Predictions of a model fitted to DFT for real and hypothetical materials (not simulated directly).

With ML-DD-RSH-CAM, we obtain for the point defect Te_Zn in defect chalcopyrite ZnAl₂Te₄ (remark: further charges may be stable) a (0/1−) level relative to the valence band maximum of 1.6 eV.

Calculations on La₅Ge₅Si₂ [C2/m] with ML-r²SCAN yield an E_form of -0.8 eV per atom.

With ML-r²SCAN, we obtain for PaOs₃ [Pm3̄m] a G of 118 GPa.

Calculations on LaMn2Nb2Si3B4 [Pnma] with ML-GGA-PBEsol yield a bulk elastic modulus of 198 GPa.

With ML-r²SCAN, we obtain for SrGa₄Al₈ [I4/mmm] a plasma frequency ωp of 7.0 eV.

Calculations on Ag₂HAl₃ [Im3̄m] with ML-r²SCAN yield a plasma frequency ωp of 6.1 eV.

With ML-HSE, we obtain for the point defect Cd_Al in TlAl₇N₈ [Cm] (remark: further charges may be stable) a (0/1−) level relative to the valence band maximum of 0.7 eV.

With ML-r2SCAN+rVV10 with HSE06 band edges, we obtain for Sr₂In₂O₅(100) [Ima2] on Ba₃Nb₂O₈(011̄5) [R3̄m] a valence band offset ΔEv (positive if lower in the substrate) of 2.2 eV.

Calculations on NaCu₂O₃ [Cmmm] with ML-r2SCAN+U yield an E_form of -1.0 eV per atom.

Calculations on NiAl₈W₇O₃₂ [C2] with ML-r2SCAN+U yield a predicted electronic band gap of 1.6 eV.

With ML-r2SCAN+U, we obtain for Na₅Zn₃HAs₄S₁₆ [P1̄] a predicted electronic band gap of 2.5 eV.

Calculations on CaCoGa [P4/nmm] with ML-r²SCAN yield an E_form of -0.3 eV per atom.

Calculations on the (100) surface plane of RbTaNb₂O₈ [P2/c] (from the bulk band edges) with ML-HSE yield an ionization potential (IP) of 5.5 eV.

With ML-r²SCAN, we obtain for Pb₃Hf₂TiO₉ [Fdd2] an electronic contribution to the dielectric constant of 5.7.

With ML-r2SCAN+rVV10 with HSE06 band edges, we obtain for monolayer arsenene on Pt(100) (remark: this method failed a lab check) a Schottky barrier Φn of 0.9 eV.

Calculations on the point defect Cl_S in AgSbTeS [C2/m] (in the growth environment that most promotes this defect) with ML-r2SCAN with HSE06 band edges (remark: further charges may be stable) yield a defect formation energy E^f for a mid-gap Fermi level of 0.6 eV.